A fitted model's guesses for real and hypothetical materials

Q: What does ML-r2SCAN with HSE06 band edges give for a Sc_Te center in ScSbTe3 (Pnma) (under the most favorable growth conditions for the defect) (remark: further charges may be stable)?
A: The formation energy with Fermi level in mid gap is 2.69 eV.

Task: estimate the ML-r2SCAN with HSE06 band edges result for a V_O center in Ca2ZrO4 (P1) (under the most favorable growth conditions for the defect) (remark: further charges may be stable).
Answer: formation energy with Fermi level in mid gap -1.03 eV

Q: What does ML-r2SCAN+rVV10 with HSE06 band edges give for interstitial F in Ba3S4I2 (C2/c) (in the growth that favours it most) (remark: further charges may be stable)?
A: The formation energy with Fermi level in mid gap is 0.70 eV.

Q: What does ML-r2SCAN with HSE06 band edges give for a Mg_Nb center in ZrSc2Nb2Ga2Se8 (P-1) (under the most favorable growth conditions for the defect) (remark: further charges may be stable)?
A: The formation energy with Fermi level in mid gap is 1.12 eV.

Task: estimate the ML-r2SCAN with HSE06 band edges result for an Ag_Ga center in CdGaSbTe (Pca2_1) (under the most favorable growth conditions for the defect) (remark: further charges may be stable).
Answer: formation energy with Fermi level in mid gap 1.06 eV

Task: estimate the ML-r2SCAN with HSE06 band edges result for Te on I's site in DyBi2O4I (P4/mmm) (in the growth that favours it most) (remark: further charges may be stable).
Answer: formation energy with Fermi level in mid gap 0.35 eV

Q: What does ML-r2SCAN+rVV10 with HSE06 band edges give for a Li_Cd center in ordered Mg0.5Cd0.5Te (P-4m2) (under the most favorable growth conditions for the defect) (remark: further charges may be stable)?
A: The formation energy with Fermi level in mid gap is 0.21 eV.

Task: estimate the ML-r2SCAN with HSE06 band edges result for a Si_Al center in ordered Ga0.75Al0.25As (P-43m) (under the most favorable growth conditions for the defect) (remark: further charges may be stable).
Answer: formation energy with Fermi level in mid gap 0.34 eV